Estimates, from a fitted model

Columns: ML-estimated elastic constant C44 [gigapascals]; ML-estimated melting point [K]; ML-estimated rigidity modulus [GPa]
Na3CaTa5Pb3O18: 57 1594 64
In₁.₉₆ScSi₀.₀₄: 38.7 1300 33.9
CdBrF: 13.1 963 16.9
Li₂Sn₄.₆Bi₀.₄: 16.8 611 14.7
Ti₀.₂₂V₀.₇₈: 39.6 1820 37.7
Nb₅SiB₂: 163 2766 152
Fe₂BaB₂As₄: 37.7 1482 41.9
N0.93B0.07: 2.68 205 4.54
Al₀.₈Y₀.₂N: 89 2256 88
Hf₀.₆₂Y₀.₃₈O₁.₉₂₅ (Fm3̄m, #225): 88 2807 101
Mg0.99Mn0.01O2H2 (P-3m1): 21.9 1018 37.0
KFeLi₂O₈P₂: 31.2 1150 37.5
Dy₀.₁Ne₀.₉ (Fm3̄m, #225): 2.06 77.5 3.42
Fe₀.₄₆Cr₁.₅₄O₃: 101 2084 94
Tl₃SbSe₃: 8.5 624 6.4
Ti₀.₉Nb₀.₁O₂: 85 1987 87
Sr₀.₁₂Ca₃.₈₈PdO₆ (R3̄c, #167): 69 2042 61
cubic perovskite RbSrF₃: 16.0 1372 21.9
BaGe₀.₀₁Ti₀.₉₉O₃: 70 1882 74
Ag₀.₈₁Cu₀.₁₉: 53 1148 33.5
AgCl₀.₇₅I₀.₂₅: 5.3 696 6.4
Rb2HgCl4: 1.91 643 4.65
VGaO4: 50 1305 54
W₃RbCs₆I₁₉: 7.4 826 5.5